# Machine-learning estimates for real and hypothetical materials

compound; space group; functional; ρλ along the most favorable axis [×10⁻¹⁶ Ω m²]
LaBa3Te2O9; P-3m1; ML-r²SCAN; 46.7